{"formula": "magnesium in copper at 600 K", "xc": "ML-r2SCAN", "free energy of segregation to grain boundaries [eV]": -0.46}